Surrogate-model predictions

Compound, Symmetry, Case, Functional, Remark, Result
Ni, Fm-3m, "substitutional Y on the Ni sublattice diffusing with a Ni vacancy, fcc", ML-r2SCAN, -, hopping barrier for long-range diffusion 1.51 eV
monoclinic ZrO2, -, substitutional Mo on the Zr site adjacent to Lu occupying one Zr site, ML-HSE06, shallow levels aren't counted, transition level below conduction band (+1/0) 2.28 eV